Properties predicted by machine learning for real and hypothetical materials

Task: estimate the ML-HSE06 with spin–orbit coupling result for the Zn0.625Mg0.375O/Ga0.9375In0.0625N heterojunction, (0001) orientation, at the in-plane lattice constant of GaN (remark: this method failed a lab check).
Answer: hole barrier from the first layer into the second -0.33 eV

Task: estimate the ML-HSE06 with spin–orbit coupling result for In0.0625Ga0.9375As0.6875P0.3125/Si0.1875Ge0.6875Sn0.125 on Si0.25Ge0.75(001) (remark: this method failed a lab check).
Answer: hole barrier from the first layer into the second -0.79 eV

Q: What does ML-HSE06 with spin–orbit coupling give for the Ga0.9375In0.0625As/Al0.1875Ga0.8125As0.8125P0.1875 heterojunction, (001) orientation, at the in-plane lattice constant of InP (remark: this method failed a lab check)?
A: The hole barrier from the first layer into the second is 0.12 eV.

Task: estimate the ML-HSE06 with spin–orbit coupling result for Al0.5625Ga0.4375Sb/In0.4375Al0.5625As0.6875Sb0.3125 on In0.125Al0.875Sb(001) (remark: this method failed a lab check).
Answer: hole barrier from the first layer into the second 0.21 eV

Task: estimate the ML-HSE06 with spin–orbit coupling result for the Al0.9375In0.0625Sb/MgSe0.8125S0.1875 heterojunction, (001) orientation, at the in-plane lattice constant of In0.125Al0.875Sb (remark: this method failed a lab check).
Answer: hole barrier from the first layer into the second 1.99 eV

Q: What does ML-HSE06 with spin–orbit coupling give for the Al0.3125Ga0.6875As0.9375Sb0.0625/Ga0.6875Al0.3125As heterojunction, (110) orientation, at the in-plane lattice constant of GaAs (remark: this method failed a lab check)?
A: The hole barrier from the first layer into the second is 0.13 eV.

Task: estimate the ML-HSE06 with spin–orbit coupling result for In0.25Al0.5Ga0.25N/Mg0.125Zn0.875O on GaN(0001) (remark: this method failed a lab check).
Answer: hole barrier from the first layer into the second -0.05 eV

Q: What does ML-HSE06 with spin–orbit coupling give for the GaSb/Hg0.4375Mg0.5625Se0.8125Te0.1875 heterojunction, (001) orientation, at the in-plane lattice constant of InAs0.625P0.375 (remark: this method failed a lab check)?
A: The hole barrier from the first layer into the second is 1.31 eV.

Q: What does ML-HSE06 with spin–orbit coupling give for the Sn0.09375Si0.90625/Si0.4375Ge0.5Sn0.0625 heterojunction, (001) orientation, at the in-plane lattice constant of Ge (remark: this method failed a lab check)?
A: The hole barrier from the first layer into the second is -0.19 eV.

Task: estimate the ML-HSE06 with spin–orbit coupling result for the InP0.1875As0.8125/InAs heterojunction, (001) orientation, at the in-plane lattice constant of InAs0.6875P0.3125 (remark: this method failed a lab check).
Answer: hole barrier from the first layer into the second -0.08 eV

Task: estimate the ML-HSE06 with spin–orbit coupling result for the Sn/Al0.0625Ga0.9375P0.6875Sb0.3125 heterojunction, (110) orientation, at the in-plane lattice constant of Ge (remark: this method failed a lab check).
Answer: hole barrier from the first layer into the second 0.56 eV

Task: estimate the ML-HSE06 with spin–orbit coupling result for Al0.8125Ga0.1875As0.875P0.125/GaAs0.9375Sb0.0625 on GaAs(001) (remark: this method failed a lab check).
Answer: hole barrier from the first layer into the second -0.65 eV

Q: What does ML-HSE06 with spin–orbit coupling give for Ge0.9375Sn0.0625/Si0.15625Ge0.84375 on Si(001) (remark: this method failed a lab check)?
A: The hole barrier from the first layer into the second is 0.31 eV.

Q: What does ML-HSE06 with spin–orbit coupling give for the Zn0.25Mg0.75S0.4375Te0.5625/Ga0.1875In0.8125P heterojunction, (001) orientation, at the in-plane lattice constant of InP (remark: this method failed a lab check)?
A: The hole barrier from the first layer into the second is -0.26 eV.

Task: estimate the ML-HSE06 with spin–orbit coupling result for the Ge/Ge0.875Si0.125 heterojunction, (001) orientation, at the in-plane lattice constant of GaAs (remark: this method failed a lab check).
Answer: hole barrier from the first layer into the second 0.10 eV

Q: What does ML-HSE06 with spin–orbit coupling give for the Ga0.9375Al0.0625Sb/Cd0.6875Zn0.3125Se heterojunction, (001) orientation, at the in-plane lattice constant of In0.625Al0.375As (remark: this method failed a lab check)?
A: The hole barrier from the first layer into the second is 1.60 eV.

Q: What does ML-HSE06 with spin–orbit coupling give for In0.8125Ga0.1875As/In0.5Al0.5As on InP(001) (remark: this method failed a lab check)?
A: The hole barrier from the first layer into the second is 0.36 eV.

Task: estimate the ML-HSE06 with spin–orbit coupling result for the Cd0.3125Zn0.6875Se/Zn0.75Cd0.1875Mg0.0625S0.375Se0.625 heterojunction, (001) orientation, at the in-plane lattice constant of Zn0.8125Cd0.1875Se0.5625Te0.4375 (remark: this method failed a lab check).
Answer: hole barrier from the first layer into the second 0.12 eV

Q: What does ML-HSE06 with spin–orbit coupling give for the Ga0.1875In0.8125As/MgSe heterojunction, (001) orientation, at the in-plane lattice constant of GaSb (remark: this method failed a lab check)?
A: The hole barrier from the first layer into the second is 1.69 eV.

Task: estimate the ML-HSE06 with spin–orbit coupling result for the Ga0.6875Al0.3125As/Ga0.4375Al0.5625P heterojunction, (110) orientation, at the in-plane lattice constant of GaAs (remark: this method failed a lab check).
Answer: hole barrier from the first layer into the second 0.50 eV

Task: estimate the ML-HSE06 with spin–orbit coupling result for the Ga0.4375Al0.5625As/AlP heterojunction, (001) orientation, at the in-plane lattice constant of GaP (remark: this method failed a lab check).
Answer: hole barrier from the first layer into the second 1.01 eV

Task: estimate the ML-HSE06 with spin–orbit coupling result for the Al0.5625In0.4375As/GaP0.625As0.375 heterojunction, (001) orientation, at the in-plane lattice constant of In0.5Ga0.5P (remark: this method failed a lab check).
Answer: hole barrier from the first layer into the second 0.00 eV

Q: What does ML-HSE06 with spin–orbit coupling give for the Ge/Al0.4375In0.5625As heterojunction, (110) orientation, at the in-plane lattice constant of GaAs (remark: this method failed a lab check)?
A: The hole barrier from the first layer into the second is 0.58 eV.

Q: What does ML-HSE06 with spin–orbit coupling give for the Al0.1875In0.8125P/AlSb0.875As0.125 heterojunction, (001) orientation, at the in-plane lattice constant of InP (remark: this method failed a lab check)?
A: The hole barrier from the first layer into the second is -0.86 eV.